# Values estimated by a neural network for materials that may not exist (not first-principles results)

ML-r²SCAN gives the interface between ruthenium and β-Ga2O3 (001) an interfacial energy σ of 2.91 J m⁻². ML-r²SCAN gives the interface between WIr and gallium nitride (000-1) an interfacial energy σ of 2.19 J m⁻².